# Learned estimates of DFT results for real and hypothetical materials

When Si on Al's site in Ga7AlSb8 in F-43m (in the growth that favours it most) is calculated with ML-r2SCAN+rVV10 with HSE06 band edges (remark: further charges may be stable), the formation energy with Fermi level in mid gap is 0.74 eV.
We ran ML-r2SCAN+U+rVV10 on calcium manganese chloride (CaMnCl6) in C2, monoclinic and found that its electron effective mass is 3.3 electron masses.
When amorphous Zn85As15 oxide is calculated with ML-r2SCAN+rVV10 (remark: a learned potential made the glass), the Young's modulus is 84 GPa.
We ran ML-r2SCAN+rVV10 with HSE06 band edges on single-layer phosphorene on a ruthenium dioxide (110) electrode (remark: this method failed a lab check) and found that its electron barrier is 0.35 eV.